Estimated by a model fitted to DFT

Crystal & Space group & System & Method & Result \\
\hline
2H-WSe2 & P63/mmc & complex of Ta on the W sublattice and substitutional Ta on the W site at nearest-neighbour separation & ML-predicted HSE06 & binding energy (positive if they attract) (between neutral defects) -0.15 eV \\
zinc-blende ZnSe & - & complex of Sn in place of one Zn atom and interstitial Cu & surrogate HSE06 & binding energy (positive if they attract) (Fermi level at the valence band's top) -0.7 eV \\
silicon & - & extra, interstitial lithium atom beside interstitial chlorine & surrogate HSE06 & binding energy evaluated at the valence band's top -0.04 eV \\
Hf0.5Zr0.5O2 in hafnia's polar orthorhombic form, with Hf and Zr in alternate (001) planes & - & substitutional C on the Hf site in the first coordination shell of Sb occupying one Zr site & ML-HSE06 & binding energy of the +3 complex 0.37 eV \\
2H-WS2 & - & complex of a vacancy on the W sublattice and a single F atom replacing S at nearest-neighbour separation & surrogate HSE06 & complex binding energy with E_F at the valence band's top 1.79 eV \\
α-GaN & - & O on N's site next to Ti on Ga's site & ML-HSE06 & reaction energy gain for O_N(+1) + Ti_Ga(+1) → O_N–Ti_Ga(+2) -0.59 eV \\
monoclinic HfO2 & P21/c & Ca on Hf's site next to interstitial N & ML-estimated HSE06 & binding energy of the pair in charge state +1 2.37 eV \\
zinc-blende SiGe & - & O_Ge-Fe_i pair, an ordered alloy & ML-HSE06 & binding energy for E_F pinned at the conduction band's bottom 1.33 eV \\
4H-SiC & - & Cd_Si-Sn_Si complex & ML-HSE06 & stabilization energy of the pair in Cd_Si(-1) + Sn_Si(0) → Cd_Si–Sn_Si(-1) -0.05 eV \\
bixbyite Y2O3 & - & single Sc atom replacing Y with substitutional Cl on the O site as its nearest neighbour & surrogate HSE06 & energy gain upon Cl_O(+1) + Sc_Y(0) → Cl_O–Sc_Y(+1) 0.53 eV \\
beta-Ga2O3 & C2/m & F at an interstitial site adjacent to the O_i defect & estimated HSE06 & binding energy (positive if they attract) (F_i(-1) + O_i(-2) → F_i–O_i(-3)) 0.05 eV \\
β-Si3N4 & - & Ag_Si-Hf_Si pair & ML-estimated HSE06 & binding energy of the pair in charge state -3 0.36 eV \\
wurtzite ZnO & - & single Te atom replacing O and a single Si atom replacing Zn side by side & surrogate HSE06 & binding energy (Fermi level at mid-gap) -0.13 eV \\
crystalline InGaZnO4, with Ga and Zn ordered in rows & - & Sr on the In sublattice in the first coordination shell of the V_In defect & ML-HSE06 & binding energy for Sr_In(-1) + v_In(-3) → Sr_In–v_In(-4) -0.79 eV \\
θ-Al2O3 & - & F on O's site next to Y on Al's site & ML-HSE06 & binding energy (positive if they attract) (Fermi level at the conduction band's bottom) 1.21 eV \\
wurtzite AlN & P63mc & Be_Al-N_i complex & ML-HSE06 & charge-conserving binding energy for Be_Al(0) + N_i(+2) → Be_Al–N_i(+2) 2.51 eV \\
zinc-blende GaAs & F-43m & Na interstitial paired with interstitial Cl at nearest-neighbour distance & ML-estimated HSE06 & binding energy with the Fermi level at the valence band's top 0 eV \\
bixbyite In2O3 & - & Co_i-Na_i pair & ML-predicted HSE06 & binding energy (positive if they attract) (Fermi level at mid-gap) -0.61 eV \\
cubic BN & - & nearest-neighbour pair of one Be atom in place of a host B atom and one O atom in an interstitial position & estimated HSE06 & pair binding energy for a Fermi level at the conduction band's bottom -0.83 eV \\
rhombohedral LaAlO3 & - & nearest-neighbor pair of a vacant Al site and Zn replacing a La atom & ML-estimated HSE06 & association energy for Zn_La(-1) + v_Al(-1) → Zn_La–v_Al(-2) 0.55 eV \\
germanium & - & P on Ge's site next to interstitial Na & ML-estimated HSE06 & E_B (neutral) 0.09 eV \\
litharge-type SnO & - & Al_Sn-Y_Sn complex & ML-estimated HSE06 & neutral-state association energy 0.64 eV \\
periclase (MgO) & - & complex of substitutional Ga on the Mg sublattice and Nb in place of one Mg atom & ML-predicted HSE06 & complex binding energy for total charge +4 -1.04 eV \\
alpha-quartz SiO2 & P3221 & H_i interstitial beside phosphorus in place of one silicon atom & ML-HSE06 & complex binding energy for total charge 0 2.45 eV \\
α-BeO & - & vacant O site adjacent to the Hf_Be substitutional defect & ML-estimated HSE06 & Fermi-level-dependent binding energy at the valence band's top -1.95 eV \\
C & Fd-3m & interstitial Cu as a nearest neighbour of one Al atom in place of a host C atom & surrogate HSE06 & association energy for Al_C(-1) + Cu_i(+1) → Al_C–Cu_i(0) 1.73 eV \\
2H-MoS$_{2}$ & - & missing molybdenum atom next to vanadium in an interstitial position & estimated hybrid DFT (HSE06) & E$_{bind}$ (energy released on pairing) for (v$_\text{Mo}$-vanadium$_\text{i}$)$^{•}$ formed from v$_\text{Mo}$′ + vanadium$_\text{i}^{••}$ 2.29 eV \\
monoclinic ZrO2 & - & nearest-neighbor pair of a sodium atom at an interstitial site and nitrogen on the oxygen site & ML-estimated HSE06 & binding energy with the Fermi level at the conduction band's bottom 0.18 eV \\
hexagonal La2O3 & - & B on La's site next to Ni on La's site & ML-estimated HSE06 & binding energy (positive if they attract) (B_La(-2) + Ni_La(-3) → B_La–Ni_La(-5)) 0.19 eV \\
zinc-blende GaSb & - & complex of Si on the Ga site and interstitial Na & ML-estimated HSE06 & binding energy of the +2 complex -0.26 eV \\
alpha-quartz GeO2 & P3121 & N on O's site next to interstitial Mn & ML-predicted HSE06 & binding energy (positive if they attract) (between neutral defects) 2.62 eV \\